Machine-learning estimates, not calculations

monoclinic HfO2 (P21/c), Y on Hf's site next to interstitial N
functional: ML-estimated HSE06 hybrid DFT
pair binding energy for Y$_{\mathrm{Hf}}$′ + N$_{\mathrm{i}}^{••}$ -> (Y$_{\mathrm{Hf}}$–N$_{\mathrm{i}}$)$^{•}$ (positive = bound): 0.77 eV